Estimated by a model fitted to DFT

Compound & Method & Remark & Result \\
\hline
NbRu(110) on top of NiGe(011) & estimated r2SCAN+rVV10 & - & work per unit area to separate the interface into two free surfaces 3.65 J/m2 \\
YCuO₂(112̄2) on top of AgGaSe₂(101) & estimated r2SCAN+rVV10 & - & work per unit area to separate the interface into two free surfaces 1.01 J/m2 \\
Cu(111) on top of LiPd(101̄1) & estimated r2SCAN+rVV10 & - & work per unit area to separate the interface into two free surfaces 2.66 J/m2 \\
Ag(001) on MoO3(100) (molybdite structure) & estimated r2SCAN+rVV10 & this method failed a lab check: a work of adhesion's change between two substrates & reversible work per unit area to separate the interface into two free surfaces 0.86 J/m2 \\
Pnma Ni3B(010) on Pna21 ZnSiN2(100) & estimated r2SCAN+rVV10 & this method failed a lab check: work of separation & work per unit area to separate the interface into two free surfaces 2.82 J/m2 \\
P-6m2 MoC(10-10) on C2/m AlNbO4(001) & estimated r2SCAN+rVV10 & this method failed a lab check: work of separation & work per unit area to separate the interface into two free surfaces 0.77 J/m2 \\
P-6m2 WC(10-10) on Pa-3 PtAs2(110) & estimated r2SCAN+rVV10 & this method failed a lab check: work of separation & work per unit area to separate the interface into two free surfaces 2.49 J/m2 \\
Co(0001) on a Si-terminated Ti₃SiC₂(0001) (312 MAX type) substrate & estimated r2SCAN+rVV10 & this method has passed no lab check, and failed one on pairs that react & reversible work per unit area to separate the interface into two free surfaces 4.44 J/m2 \\
VN(100) on top of PdCoO₂(011̄5) & estimated r2SCAN+rVV10 & - & work per unit area to separate the interface into two free surfaces 2.19 J/m2 \\
TlErS₂(0001) on top of hexagonal ZnS(0001)A [4H polytype] & estimated r2SCAN+rVV10 & - & work per unit area to separate the interface into two free surfaces 0.39 J/m2 \\
Pnma HfSi(110) on I41/amd TiO2(101) & estimated r2SCAN+rVV10 & this method failed a lab check: work of separation & work per unit area to separate the interface into two free surfaces 1.35 J/m2 \\
Ta₂B(101) on top of Co₂MnSi(110) & estimated r2SCAN+rVV10 & - & work per unit area to separate the interface into two free surfaces 4.41 J/m2 \\
cubic GaN(111)B on top of PtF₄(100) & estimated r2SCAN+rVV10 & - & work per unit area to separate the interface into two free surfaces 1.87 J/m2 \\
Bi(0001) on a BaO(110) (rock salt type) substrate & estimated r2SCAN+rVV10 & this method failed a lab check: a work of adhesion's change between two substrates & reversible work per unit area to separate the interface into two free surfaces 0.64 J/m2 \\
Be(0001) on top of CuInSe₂(101) & estimated r2SCAN+rVV10 & this method failed a lab check: work of separation & work per unit area to separate the interface into two free surfaces 1.03 J/m2 \\
Cmcm NbB(010) on P42/mnm TaO2(110) & estimated r2SCAN+rVV10 & - & work per unit area to separate the interface into two free surfaces 2.8 J/m2 \\